ML estimates for materials that may not exist (not calculations):

Cu2HgSiTe4 (Pmn21), (010) surface, from the bulk band edges; ML-DFT (r2SCAN); electron affinity (EA) 4.3 eV
As3PRu2 (No. 6); ML-DFT (r2SCAN); elastic constant C66 152 GPa
HoS3Y (No. 62), temperature: 300 K; ML-DFT (r2SCAN); phonon frequency below which 50% of the heat is carried 50 cm^-1
Bi3Ga2P6Sb9Y20 (No. 166); ML-r²SCAN+rVV10; formation energy per atom including spin-orbit coupling -1.4 eV/atom
Mg4ScTb2Zn2 (No. 65); ML-DFT (r2SCAN); calculated density 4.9 g/cc
Ca2NiO6Te (No. 12); ML-r²SCAN+U shifted to the HSE06 gap; zero-frequency electronic refractive index 1.9
Ba2La4AgSb4PdRh4 (R3m); ML-DFT (r2SCAN); optical reflectivity R at 550 nm 43 %
AgCu2GeSr2 (No. 99); ML-DFT (r2SCAN); T_Debye 230 K
GaLi12Mg6 (No. 148); ML-r²SCAN+rVV10; width of the hyperbolic region 0.00 eV
TiAuZnGa (Pmmm); ML-DFT (r2SCAN); optical reflectivity R at 550 nm 45 %
Ba2Cu9Sr (No. 166); ML-DFT (r2SCAN); interband contribution to ε2 at 1.5 eV 18
Y2Co2Rh2IrB4 (Cm); ML-DFT (r2SCAN); max. atomic-sphere spin moment ms 0.6 Bohr magnetons